Formula & Space group & System & Theory & Remark & Result \\
\hline
β-AlIn0.5Ga0.5O3/β-(Al0.75In0.25)2O3 heterojunction (substrate: β-Ga2O3(010)) & - & - & an ML model of a dielectric-dependent hybrid+SOC & this method failed a lab check & electron barrier from the first layer into the second 0.80 eV \\
Al4 Ba3 O9 & P-1, No. 2 & K-on-Ba substitution (K_Ba) & ML-DD-RSH-CAM & further charges may be stable & transition level above valence band (+1/0) 1.07 eV \\
Pd4Zn & Fdd2 & (100) surface & ML-DFT-r2SCAN & - & work function 4.90 eV \\
C1 Sc5 Se4 (001) & I4/m, No. 87 & - & ML-RPBE & - & adsorption energy of N by RPBE -1.00 eV \\
F1 Ge1 Mg1 P1 & Cc, No. 9 & neutral Mg vacancy (V_Mg), Mg-rich conditions & ML-DFT-r2SCAN & - & formation energy 3.60 eV \\
Ca5 P8 & C2/m, No. 12 & H-on-P substitution (H_P), in the growth limit that most favours this defect & ML-r2SCAN with HSE06 band edges & further charges may be stable & formation energy with Fermi level in mid gap 1.12 eV \\
a-SiO2/a-HfO2 interface with Ag–Tm oxide interlayer (cation ratio 50:50) & - & - & ML-DFT-r2SCAN & a learned potential made the glass; this method failed a lab check; the HfO2 is largely crystalline & threshold shift -0.814 V \\
Lu10 O25 Ru2 Sn3 & C2/c, No. 15 & - & ML-DFT-r2SCAN & - & mean linear thermal expansion at 300 K 6.4 ppm/K \\
amorphous W89Sr11 oxynitride with 43% N & - & - & ML-r2SCAN+rVV10 & a learned potential made the glass & formation energy -1.62 eV/atom \\
Lu1 O8 Tl1 W2 (001) & C2/c, No. 15 & - & ML-r2SCAN+U & - & ionization energy 7.25 eV \\
Cr1 F6 Sc1 & R-3, No. 148 & - & ML-DFT-r2SCAN & - & bulk modulus 20.9 GPa \\
LiBC & P63/mmc & temperature: 300 & ML-DFT-r2SCAN & - & mean lattice thermal conductivity with one isotope of each element at 300 K by the Boltzmann equation in r2SCAN 115 W/(m K) \\
amorphous Se68Ge25S7 & - & - & ML-r2SCAN+rVV10 & a learned potential made the glass & formation energy -0.14 eV/atom \\
Sc1 Te2 Tl1 & R-3m, No. 166 & - & ML-DFT-r2SCAN & - & electronic permittivity by r2SCAN 10.8 \\
SiGe (001)/YIr2 interface & - & - & ML-r2SCAN with HSE06 band edges & this method failed a lab check & electron barrier 0.55 eV \\
B2 Ge2 O7 & P-1, No. 2 & - & ML-DFT-r2SCAN & - & bulk modulus 205 GPa \\
ZrMnAu & P63/mmc & - & ML-DFT-r2SCAN & - & bulk modulus 121 GPa \\
Ag1 F9 K1 Rb2 Sn1 & Pnma, No. 62 & - & ML-DFT-r2SCAN & - & hole mass 12.1 m_e \\
bilayer GaHfTe & - & - & ML-r2SCAN+rVV10 & this method failed a lab check & work of separation 0.404 J/m² \\
SiGe (53.125% Ge)/SiGe (71.875% Ge) heterojunction (substrate: GaAs(110)) & - & - & ML-HSE06+SOC & this method failed a lab check & electron barrier from the first layer into the second 0.10 eV \\
amorphous Te65P25In10 & - & - & ML-r2SCAN+rVV10 & a learned potential made the glass & formation energy 0.04 eV/atom \\
Ba0.5Sr0.5TiO3/Ba0.5Pb0.5TiO3 heterojunction (substrate: LaAl0.25Sc0.75O3(001)) & - & - & an ML model of a dielectric-dependent hybrid+SOC & this method failed a lab check & hole barrier from the first layer into the second -0.55 eV \\
Cr1 Gd2 N2 (001) & I4/mmm, No. 139 & - & ML-DFT-r2SCAN & - & work function 2.44 eV \\
Sc3Au2Al3 & P-62m & - & ML-DFT-r2SCAN & - & plasma frequency 4.20 eV \\
Al1 Au2 Bi1 & Fmm2, No. 42 & neutral Bi vacancy (V_Bi), Bi-rich conditions & ML-DFT-r2SCAN & - & formation energy 0.62 eV \\
Ca1 La1 Mg1 O6 Ta1 & P2_1, No. 4 & - & ML-r2SCANh & - & static dielectric constant 21.5 \\
a-SiO2/a-HfO2 interface with Zr–Te oxide interlayer (cation ratio 75:25) & - & - & ML-DFT-r2SCAN & a learned potential made the glass; this method failed a lab check; the HfO2 is largely crystalline & threshold shift -0.308 V \\
In0.5625Al0.0625Ga0.375As/In0.3125Al0.25Ga0.4375Sb on InP(110) & - & - & ML-HSE06+SOC & this method failed a lab check & electron barrier from the first layer into the second 0.63 eV \\
In4 O12 Sn3 & P1, No. 1 & Pm-on-In substitution (Pm_In), in the growth limit that most favours this defect & ML-r2SCAN with HSE06 band edges & further charges may be stable & formation energy with Fermi level in mid gap 0.54 eV \\
SrCa4Mg3Hg4F24 & P-1 & - & ML-r2SCAN+U & without LO-TO splitting & highest zone-center phonon frequency 494 cm-1 \\
P4 Sn3 & R-3m, No. 166 & - & ML-DFT-HSE06 & - & predicted band gap 0.00 eV \\
Ca1 Mn2 Sb2 & P-3m1, No. 164 & - & ML-DFT-HSE06 & - & electronic permittivity 9.7 \\